amorphous Ge36As9Al3Se38S14 / ML-r2SCAN+D3 (remark: a learned potential made the glass) / formation energy E_f: -0.18 eV per atom
Zr2Ir12Si7 (P-3), (0001) surface / ML-DFT-PBEsol / workfunction: 4.93 eV
AgTa3O8 (Ibam), Dy on Ag's site / ML-r2SCAN with HSE06 band edges (remark: further charges may be stable; 4f levels left out) / ε(0/-1) − Ev: 3.58 eV
P-3m1 MgCl2(0001) on P42/mnm SnO2(101) / ML-r2SCAN+rVV10 with HSE06 band edges / Ev(MgCl2) - Ev(SnO2): -0.66 eV
Ba5Pb2As2 (barium lead arsenide) (Cmce) / ML-r2SCAN+rVV10 / bulk modulus B: 29.2 GPa
SrReO3 (C2/m), (100) surface / ML-DFT-r2SCAN / VBM depth below vacuum: 3.00 eV
Li3MgPb3 intermetallic (C2/m) / ML-DFT-r2SCAN / E_f: -0.26 eV per atom
hexagonal BN(0001)/MgCu2-type HfMo2(100) interface / ML-r2SCAN+rVV10 (remark: this method failed a lab check) / separation work: 1.01 J m⁻²
Cu2HgSiSe2S2 (Fmm2), missing Cu atom (VCu), in the growth that favours it most / ML-r2SCAN with HSE06 band edges (remark: further charges may be stable) / formation energy with the Fermi level at midgap: 0.28 eV
K9Rb2TlTe6O18(1 0 0) surface (P2_1/c) / ML-r2SCAN+rVV10 / VBM depth below vacuum: 4.74 eV
film of hexagonal AlN(11-20) on tetragonal SnO(001), fit 2 / ML-r2SCAN+rVV10 with HSE06 band edges / Ev(AlN) - Ev(SnO): -1.90 eV
Li2Ga2SiS6 (P6_3/m) / ML-DFT-HSE06 / predicted band gap: 3.58 eV
Ir(001) on HfSiO4(100) (zircon structure) / ML-r2SCAN+rVV10 with HSE06 band edges / n-type Schottky barrier height: 3.27 eV
face-centered cubic Rh(111)/orthorhombic AlTaO4(010) interface / ML-r2SCAN+rVV10 (remark: this method failed a lab check) / separation work: 1.44 J m⁻²
Si0.1875Ge0.6875Sn0.125/Si0.75Ge0.25 on Si0.5Ge0.5(001) / ML-HSE06+SOC (remark: this method failed a lab check) / Ev(Si0.1875Ge0.6875Sn0.125) - Ev(Si0.75Ge0.25): 0.75 eV
H-terminated diamond(110) covered by LaRh3 / ML-r2SCAN with HSE06 band edges (remark: this method failed a lab check) / n-type Schottky barrier height: 3.91 eV
rhombohedral Sb(01-15)/hexagonal perovskite Ba5Nb4O15(0001) interface / ML-r2SCAN+rVV10 (remark: this method failed a lab check) / separation work: 0.31 J m⁻²
Ag3NbO4 (silver niobium oxide) (P2_12_12_1) / ML-G0W0 with spin-orbit coupling / predicted band gap: 2.31 eV
K5NaIn2NHS5 (P1) / ML-DFT-r2SCAN / E_f: -1.06 eV per atom
In0.1875Al0.3125Ga0.5As0.375P0.625/In0.1875Ga0.8125P on GaAs(001) / ML-HSE06+SOC (remark: this method failed a lab check) / Ec(In0.1875Ga0.8125P) - Ec(In0.1875Al0.3125Ga0.5As0.375P0.625): -0.05 eV
6H-SiC(000-1) covered by ScNi2Ga / ML-DFT-r2SCAN / interface energy: 1.09 J m⁻²
LaSc7O12 (lanthanum scandium oxide) (C2/c), (1 1 0) surface / ML-DFT-r2SCAN / DFT-r2SCAN adsorption energy of atomic hydrogen: 0.67 eV
Cu9Ga2Ge (P4/mmm) / ML-DFT-r2SCAN / predicted band gap: 0.00 eV
Ag3VS5 (silver vanadium sulfide) (P-1) / ML-r2SCAN+U / E_f: -0.35 eV per atom
melt-quenched amorphous Ga6Ge14As34Te46 (at.%) / ML-DFT-HSE06 (remark: a learned potential made the glass) / predicted band gap Eg excluding band-tail states: 1.41 eV
Cmce Ga(100) on Fm-3m Li2S(110) / ML-r2SCAN+rVV10 with HSE06 band edges (remark: this method failed a lab check) / n-type Schottky barrier height: 1.72 eV
PdPtAgSb (palladium platinum silver antimonide) (F-43m) / ML-DFT-r2SCAN / bulk modulus B: 145 GPa
Ba3As4H14C7Cl4O15 (P-1) / ML-r2SCAN+rVV10 / E_f: -1.23 eV per atom
C20H8F12N2S8Ir2 (P-1) / ML-r2SCAN+rVV10 / shear modulus of elasticity: 6.2 GPa
Pnma CaZrO3(001) on P4/nmm SrTiN2(001) / ML-r2SCAN+rVV10 with HSE06 band edges / Ev(CaZrO3) - Ev(SrTiN2): -2.68 eV
KBa3Sn2NbO10 (P4/nmm) / ML-DFT-HSE06 / predicted band gap: 3.62 eV
Hf (P6_3/mmc), dilute Bi impurity / ML-DFT-r2SCAN / solution energy relative to the elemental solute: -0.21 eV